Surrogate-model predictions

Crystal	Space group	Case	Method	Result
monoclinic HfO2	-	Lu substituting for Hf paired with Mg substituting for Hf at nearest-neighbour distance	ML-predicted HSE06	binding energy associated with Lu_Hf(+1) + Mg_Hf(+1) → Lu_Hf–Mg_Hf(+2) 0.7 eV
α-Al2O3	R-3c	H_i-Na_i complex	ML-predicted HSE06	binding energy (attraction positive) for H_i(-1) + Na_i(+1) → H_i–Na_i(0) 0.96 eV
low quartz (SiO2)	-	complex of a Li interstitial and an O atom at an interstitial site	ML-predicted HSE06	Fermi-level-dependent binding energy at the conduction band's bottom 1.01 eV
2H-AlN	-	nearest-neighbor pair of a lithium atom at an interstitial site and manganese in place of one aluminum atom	surrogate HSE06	binding energy (positive if they attract) (Fermi level at the conduction band's bottom) 0.82 eV
wurtzite GaN	-	substitutional P on the N site with substitutional La on the Ga site as its nearest neighbour	surrogate HSE06	binding energy (Fermi level at the valence band's top) 0.77 eV
3C-SiC	-	Cl_C-Sn_Si pair	ML-predicted HSE06	binding energy for Cl_C(+3) + Sn_Si(0) → Cl_C–Sn_Si(+3) -0.02 eV
h-BN	P63/mmc	nearest-neighbor pair of an extra, interstitial fluorine atom and an Al_B substitution	estimated HSE06	neutral-state association energy 1.06 eV
HfSiO4	I41/amd	Mo_Hf-Zr_Si complex	surrogate HSE06	binding energy associated with Mo_Hf(-3) + Zr_Si(0) → Mo_Hf–Zr_Si(-3) 0.72 eV
bixbyite In2O3	-	S_O-V_In pair	estimated HSE06	pair binding energy at total charge +1 4.85 eV
cassiterite (SnO2)	-	1NN complex of a single C interstitial with Li at a site normally held by Sn	estimated HSE06	Fermi-level-dependent binding energy at mid-gap 5.85 eV
2H-MoS2	P63/mmc	Te_S-Ti_Mo pair	ML-HSE06	binding energy (positive if they attract) (Te_S(0) + Ti_Mo(-2) → Te_S–Ti_Mo(-2)) 0.13 eV
c-Si	-	complex of a V_Si vacancy and an extra, interstitial cobalt atom	ML-predicted HSE06	binding energy (positive if they attract) (v_Si(0) + Co_i(+1) → v_Si–Co_i(+1)) 1.15 eV
CuAu-I ordered InGaAs2	P-4m2	one O atom in place of a host As atom adjacent to a single Te atom replacing As, an ordered alloy	estimated HSE06	binding energy (positive if they attract) (between neutral defects) 0.06 eV
zinc-blende GaAs	F-43m	nearest-neighbour pair of a single Ni interstitial and one Al atom in place of a host Ga atom	estimated HSE06	neutral binding energy 0.11 eV
wurtzite ZnO	P63mc	La_Zn-Cl_i pair	ML-estimated HSE06	pair binding energy (La_Zn(+1) + Cl_i(+1) → La_Zn–Cl_i(+2)) -0.37 eV
SiGe, ordered as zinc blende (the real alloy is random)	-	complex of substitutional selenium on the silicon sublattice and tin at a germanium site	ML-predicted HSE06	binding energy of the complex formed via Se_Si(0) + Sn_Ge(0) → Se_Si–Sn_Ge(0) 0.26 eV
bixbyite Sc2O3	-	nearest-neighbour configuration of Sr substituting for Sc and a single Mg atom replacing Sc	ML-HSE06	association energy for Mg_Sc(0) + Sr_Sc(0) → Mg_Sc–Sr_Sc(0) 0.98 eV
beta-Ga2O3	-	nearest-neighbour configuration of one Ga atom in an interstitial position and a single Na interstitial	estimated HSE06	pair binding energy (Ga_i(+1) + Na_i(+1) + 2 e⁻ → Ga_i–Na_i(0)) -0.08 eV